ML estimates for materials that may not exist:

Ba2Mg2Sb3 (C2/m) | ML-r²SCAN+rVV10 (remark: without LO-TO splitting) | highest zone-center phonon: 271 cm⁻¹